All results below come from a machine-learned surrogate that estimates what the named method would give; none is a calculation or measurement. Some random noise has been added.

Turning to Rh(001) bonded to AlF3(10-10) with C at an areal density of 4.2 nm^-2 in between (remark: not checked against measurements), the surrogate r2SCAN meta-GGA separation energy per unit area (after relaxation, impurity kept on the side that minimizes the energy) amounts to 0.1 J/m^2.
For W(110)/AlF3(01-12) with 0.60 ML of Cl between film and substrate (remark: not checked against measurements), surrogate r2SCAN meta-GGA gives the work of separation after relaxation as 0.0 J/m^2.
Within surrogate r2SCAN meta-GGA, the impurity-modified work of separation for Mo(110) in contact with TaN-terminated Ta2N(11-21) across an interface containing Mg at 0.81 monolayer coverage (remark: not checked against measurements) comes to 2.7 J/m^2.
The entry for PbWO4(101) coated with Cr(110), with F at a coverage of 0.33 ML at the boundary (remark: not checked against measurements) records the surrogate r2SCAN meta-GGA work of adhesion (energy per area to part the interface into relaxed surfaces, leaving the impurity where the energy is lower) as about 0.5 J/m^2.
Surrogate r²SCAN+rVV10 | the NiAl(110)/Y-terminated YB2(11-21) stack with S at a dose of 4.9e14 cm^-2 between the layers (remark: this method has passed no lab check, and failed one on pairs that react) | relaxed interfacial work of separation | about 0.9 J/m^2
In surrogate r2SCAN meta-GGA, the work of separation (relaxed separated slabs minus the joined interface, per unit area, with the impurity on its preferred side) associated with an interface holding Zr at a coverage of 0.23 ML between Ni(111) and Ta-terminated ε-TaN-type TaN(0001) (remark: not checked against measurements) is 5.5 J/m^2.
The value we adopt for the surrogate r²SCAN+rVV10 interfacial work of separation (both surfaces relaxed, impurity retained by the one that binds it more strongly) of the Nb(110)/LaOCl(001) interface after the addition of Al at a coverage of 1/4 ML (remark: this method failed a lab check: a work of adhesion's change between two substrates) is 0.42 J/m^2.
The surrogate r²SCAN+rVV10 value of the relaxed separation work for Ta(110) on Ti5Si3(10-10) with a sheet density of 1.5e15 B atoms per cm² between them (remark: this method has passed no lab check, and failed one on pairs that react) is about 4.8 J/m^2.
